# Approximate values from a learned model for real and hypothetical materials (not simulated directly)

In2Ga4S9 [Cmc21] by ML-r2SCAN+rVV10 and r2SCAN -> maximum effective transverse piezoelectric coefficient e31,f 0.21 C/m²